Machine-learning estimates, not calculations

## molybdenite (MoS2) (P63/mmc), single Ta atom replacing Mo adjacent to Y at a site normally held by Mo
ML-predicted HSE06 results
neutral binding energy: -0.06 eV

## zinc-blende InP (F-43m), Cd on In's site next to K on In's site
ML-estimated HSE06 results
binding energy associated with Cd_In(-1) + K_In(+2) → Cd_In–K_In(+1): 0.71 eV

## monoclinic HfO2 (P21/c), Te on the O sublattice paired with substitutional La on the Hf site at nearest-neighbour distance
ML-HSE06 results
energy gain upon La_Hf(-1) + Te_O(0) → La_Hf–Te_O(-1): 0.58 eV

## monoclinic ZrO2 (P21/c), Mo_Zr-W_Zr complex
ML-predicted HSE06 results
fixed-charge binding energy (q = +4): -0.44 eV

## zinc-blende SiC, nearest-neighbour configuration of a single Al atom replacing C and substitutional B on the Si site
surrogate HSE06 results
pair binding energy for a Fermi level at the valence band's top: 2.54 eV

## bulk 2H-WS2, In on W's site next to K on W's site
ML-predicted HSE06 results
binding energy (positive if they attract) (In_W(-1) + K_W(+1) + h⁺ → In_W–K_W(+1)): 1.23 eV

## alpha-quartz SiO2 (P3221), V_O defect with the F interstitial as its nearest neighbour
ML-HSE06 results
binding energy (Fermi level at mid-gap): 1.92 eV

## zinc-blende GaAs, Mn_Ga-Sn_Ga complex
ML-HSE06 results
binding energy (attraction positive) for Mn_Ga(0) + Sn_Ga(+1) → Mn_Ga–Sn_Ga(+1): 0.1 eV

## cubic zinc telluride, tellurium vacancy neighboring vanadium at an interstitial site
ML-predicted HSE06 hybrid DFT results
binding energy (positive if they attract) (between neutral defects): 0.97 eV

## rutile SnO2 (P42/mnm), complex of In at a Sn site and P replacing an O atom
surrogate HSE06 results
complex binding energy, In_Sn(-1) + P_O(0) → In_Sn–P_O(-1): 0.26 eV

## B4 ZnO, B_Zn-Zn_i complex
surrogate HSE06 results
energy released by the reaction B_Zn(+1) + Zn_i(+2) → B_Zn–Zn_i(+3): -0.15 eV

## rock-salt MgO, first-neighbour pair formed by the Na-on-Mg substitution and a single Fe interstitial
surrogate HSE06 results
binding energy of the pair in charge state +1: 1.13 eV

## wurtzite GaN, 1NN complex of one C atom in place of a host N atom with Ti substituting for Ga
ML-estimated HSE06 results
binding energy (positive if they attract) (C_N(0) + Ti_Ga(+1) → C_N–Ti_Ga(+1)): 0.07 eV

## θ-Al2O3, Mo atom occupying an Al site next to a Fe_i interstitial
ML-estimated HSE06 results
defect-pair binding energy for Mo_Al(0) + Fe_i(0) → Mo_Al–Fe_i(0): 0.77 eV

## silicon, Pt_Si-Cu_i complex
ML-estimated HSE06 results
E_B (neutral): 1.04 eV

## 2H-AlN, Mg substituting for Al next to a Na_i interstitial
estimated HSE06 results
binding energy, neutral complex from neutral partners: 5.7 eV

## crystalline InGaZnO4, with Ga and Zn ordered in rows, Sc_In substitutional defect in the first coordination shell of the I_O substitutional defect
ML-predicted HSE06 results
binding energy (positive if they attract) (I_O(+2) + Sc_In(0) → I_O–Sc_In(+2)): 0.28 eV

## rhombohedral LaAlO3 (R-3c), Zr at a site normally held by Al directly beside F at a site normally held by O
estimated HSE06 results
binding energy (positive if they attract) (F_O(+1) + Zr_Al(+1) → F_O–Zr_Al(+2)): -0.14 eV

## HfZrO4 (Pc), substitutional La on the Hf sublattice beside Ag in place of one Hf atom, an ordered alloy
estimated HSE06 results
energy lowering upon pairing, Ag_Hf(0) + La_Hf(0) → Ag_Hf–La_Hf(0): 0.93 eV

## zinc-blende ZnS, 1NN complex of a single Si atom replacing Zn with the S monovacancy
ML-estimated HSE06 results
fixed-charge binding energy (q = +2): 0.28 eV

## bixbyite In2O3, Li on the In sublattice and the Sn-on-In substitution side by side
ML-predicted HSE06 results
energy gain upon Li_In(-2) + Sn_In(+1) → Li_In–Sn_In(-1): 0.87 eV

## zinc-blende SiGe (F-43m), nearest-neighbor pair of Zn in place of one Si atom and a P atom occupying a Ge site, an ordered alloy
estimated HSE06 results
charge-neutral pair binding energy: 1.89 eV

## β-Si3N4, manganese atom occupying a silicon site next to a missing silicon atom
ML-HSE06 results
binding energy (Fermi level at mid-gap): 0.53 eV

## beta-Ga2O3, complex of one N atom in place of a host O atom and Al occupying one Ga site at nearest-neighbour separation
ML-HSE06 results
binding energy (attraction positive) for Al_Ga(0) + N_O(+4) → Al_Ga–N_O(+4): -0.55 eV